intermetallic AcNiIn in No. 12 | ML-DFT (r2SCAN) | cohesive energy with spin-orbit coupling: 3.9 eV/atom
ordered FeIn₁.₅Al₀.₅ in No. 65 | ML-DFT (r2SCAN) | cohesive energy with spin-orbit coupling: 3.2 eV/atom
intermetallic MnNiRhPd in No. 47 | ML-DFT (r2SCAN) | cohesive energy with spin-orbit coupling: 4.5 eV/atom
MgTeO₄ in No. 2 | ML-DFT (r2SCAN) | cohesive energy with spin-orbit coupling: 4.2 eV/atom
strontium tin oxide (SrSn₂O₅) in No. 61 | ML-DFT (r2SCAN) | cohesive energy with spin-orbit coupling: 4.9 eV/atom
intermetallic Mo₂Cr₃Mn in No. 166 | ML-DFT (r2SCAN) | cohesive energy with spin-orbit coupling: 4.0 eV/atom
Ga5Fe4Rh in P4/mmm | ML-DFT (r2SCAN) | cohesive energy with spin-orbit coupling: 3.9 eV/atom
intermetallic Y₄ZrZn₅ in No. 123 | ML-DFT (r2SCAN) | cohesive energy with spin-orbit coupling: 3.3 eV/atom